Estimates, from a fitted model

For each compound: ML-estimated lattice constant a [angstroms]; ML-estimated volume per atom [Å³]
Zr2Ga0.4Pb0.6Si (P63/mmc) = 5.144 19.68
LaBiS2O0.56F0.44 (P4/nmm) = 3.989 22.5
La2AlTaO7 (Fd-3m) = 9.19 12.71
V1.71Mo1.29Si (Pm-3n) = 6.231 13.63
CeMgLi (P-6m2) = 6.32 27.8
ZrOSn (P-62c) = 4.044 17.11
Dy2Fe3Si5 (P4/mnc) = 10.89 14.88
Li7TaN4 (P-43n) = 6.82 9.72
FeOsF6 (P-31c) = 5.155 13.38
YBa6Se8 (R-3) = 12.73 33.3
C3Sb8 (P63/m) = 9.48 23.5
VCoNi (Fm-3m) = 3.470 11.54
Co0.8Mn0.2Cr2O4 (Fd-3m) = 8.60 10.39
Zn0.3Co0.7S (P63mc) = 4.530 17.57
Tm0.2Lu1.8O3 (Ia-3) = 10.76 14.10
NaOs2P2 (I4/mmm) = 3.859 16.17